Estimates, from a fitted model

The ML-estimated band gap of Rb3Ta2PS11 is on the order of 2.55 eV.

The ML-estimated band gap of Hf₀.₁₀₂Ti₀.₉₁₈S₂ [P3̄m1] is on the order of 0.77 eV.

The ML-estimated band gap of La₂BaPdO₅ [P4/mbm] is on the order of 2.04 eV.

The ML-estimated band gap of BiBr₀.₈Cl₀.₂O [P4/nmm] is on the order of 2.57 eV.

The ML-estimated band gap of K2.7Na0.3Cr2P3S12 is on the order of 0.97 eV.

The ML-estimated band gap of BaMgS2 is on the order of 4.62 eV.

The ML-estimated band gap of Sb₄O₀.₁₅Se₂.₈₅S₃ is on the order of 1.32 eV.

The ML-estimated band gap of Sn(Ni₃S₄)₂ [R3̄] is on the order of 0.80 eV.

The ML-estimated band gap of Bi1.75Sb0.25Te1.7Se1.3 is on the order of 0.21 eV.

The ML-estimated band gap of SrSb2F12 [P-1] is on the order of 5.99 eV.

The ML-estimated band gap of Rb₂.₉₈Cs₀.₀₂Nb₂AsS₁₁ is on the order of 2.10 eV.

The ML-estimated band gap of TmNbSO₂ is on the order of 2.20 eV.

The ML-estimated band gap of FeCoO₂ is on the order of 1.74 eV.

The ML-estimated band gap of NaTi₂HoO₆ is on the order of 3.86 eV.

The ML-estimated band gap of Na₀.₂Cs₀.₈Ag₂PSe₄ is on the order of 2.34 eV.

The ML-estimated band gap of CuSi₀.₇Ti₀.₃O₃ is on the order of 3.19 eV.